Within ML-r2SCAN, Ba₅B₃O₉F (1 0 1) in Pnma, #62 (from the bulk band edges) is found to have an ionization potential of 4.46 eV. Within ML-r2SCAN, a (0 1 0) slab of barium carbonate (BaCO₃) in Pnma, #62 (from the bulk band edges) is found to have an ionization potential of 5.34 eV.